Learned estimates of DFT results (not first-principles results).

formula & symmetry & case & theory & remark & result \\
\hline
Tl2BeBr4 & Cmc21 & - & ML-r2SCAN+rVV10 & - & estimated direct band gap with SOC 3.37 eV \\
orthorhombic ordered CdTe0.25S0.75 & Pmn21 & interstitial sulfur, at the chemical potential limit most favorable to the defect & ML-r2SCAN+rVV10 with HSE06 band edges & further charges may be stable & formation energy E_f of the defect with charge +2 for a Fermi level at the top of the valence band 1.19 eV \\
triclinic Sn4Mo4PdPt3 & P-1 & - & ML-r2SCAN & - & C33 251 GPa \\
Ni2Al2Ge & P3m1 & - & ML-r2SCAN & - & modulus of the electron spin polarization P(E_F) 4.2 % \\